Machine-learning estimates, not calculations

At the estimated r2SCAN+rVV10 level, Fm-3m BaS(100) on F-43m YPtSb(110) shows an ideal work of separation of 0.88 J m⁻². According to estimated r2SCAN+rVV10, a film of vanadium aluminum carbide (0001) on KErTe2(0001) (remark: this method failed a lab check: work of separation) has an ideal work of separation of 0.43 J m⁻². At the estimated r2SCAN+rVV10 level, a film of Ta3B2(100) on body-centered cubic tungsten(110) shows an ideal work of separation of 5.54 J m⁻². According to estimated r2SCAN+rVV10, a film of lanthanum oxychloride (001) on silver indium oxide (01-12) has an ideal work of separation of 0.46 J m⁻². According to estimated r2SCAN+rVV10, Li-terminated γ-LiAlO2-structured lithium aluminate (101) with a lead(111) overlayer (remark: this method failed a lab check: a work of adhesion's change between two substrates) has an ideal work of separation of 0.35 J m⁻². According to estimated r2SCAN+rVV10, a film of hafnium ditelluride (0001) on cesium auride (110) (remark: this method failed a lab check: work of separation) has an ideal work of separation of 0.44 J m⁻². According to estimated r2SCAN+rVV10, a film of lanthanum gallate (100) on lanthanum rhodate (001) has an ideal work of separation of 3.12 J m⁻². According to estimated r2SCAN+rVV10, a film of SrAgP(10-10) on zinc selenide (110) has an ideal work of separation of 0.5 J m⁻². According to estimated r2SCAN+rVV10, a film of Zr5Si3(10-10) on LaCuO3(11-20) has an ideal work of separation of 6.53 J m⁻². According to estimated r2SCAN+rVV10, α-MoB-structured tungsten monoboride (110) with a gallium(010) overlayer (remark: this method has passed no lab check, and failed one on pairs that react) has an ideal work of separation of 2.37 J m⁻². According to estimated r2SCAN+rVV10, I4/mmm NbPd3(101) on P-4m2 AlGaAs2(100) [zincblende (110)] (remark: this method failed a lab check: work of separation) has an ideal work of separation of 2.79 J m⁻². According to estimated r2SCAN+rVV10, Fm-3m Al(100) on P-6m2 MoC(11-20) has an ideal work of separation of 3.64 J m⁻². At the estimated r2SCAN+rVV10 level, a film of chrome carbide (100) on cubic lead titanate (100) (remark: this method failed a lab check: work of separation) shows an ideal work of separation of 2.85 J m⁻². According to estimated r2SCAN+rVV10, a film of CuAu(110) on potassium hexachlorostannate (110) (remark: this method failed a lab check: work of separation) has an ideal work of separation of 0.38 J m⁻². At the estimated r2SCAN+rVV10 level, Fd-3m YPt2(110) on Cmcm CaPtO3(110) (remark: this method failed a lab check: work of separation) shows an ideal work of separation of 4.63 J m⁻². At the estimated r2SCAN+rVV10 level, a film of Ru7B3(0001) on Cu2HgSiS4(010) (remark: this method failed a lab check: work of separation) shows an ideal work of separation of 2.19 J m⁻². At the estimated r2SCAN+rVV10 level, a film of YGe3(010) on Ni3Sn4(100) shows an ideal work of separation of 2.73 J m⁻². At the estimated r2SCAN+rVV10 level, P4/mmm NbIr(101) on R-3c AlF3(10-11) (remark: this method failed a lab check: work of separation) shows an ideal work of separation of 0.97 J m⁻². According to estimated r2SCAN+rVV10, rock salt-structured zirconium nitride (001) with an iridium(111) overlayer (remark: this method has passed no lab check, and failed one on pairs that react) has an ideal work of separation of 3.76 J m⁻². According to estimated r2SCAN+rVV10, I41md NbP(103) on P4/nmm ZrSiS(001) has an ideal work of separation of 0.55 J m⁻². According to estimated r2SCAN+rVV10, a film of hafnium(10-11) on Na2PtO2(001) (remark: this method failed a lab check: work of separation) has an ideal work of separation of 2.02 J m⁻². According to estimated r2SCAN+rVV10, a film of niobium(111) on tungsten diboride (0001) has an ideal work of separation of 4.74 J m⁻². At the estimated r2SCAN+rVV10 level, a film of Fe3Al2Si4(001) on Pt6Si5(001) shows an ideal work of separation of 3.67 J m⁻². At the estimated r2SCAN+rVV10 level, a film of tantalum hemicarbide (0001) on barium hexafluorostannate (10-10) (remark: this method failed a lab check: work of separation) shows an ideal work of separation of 1.74 J m⁻².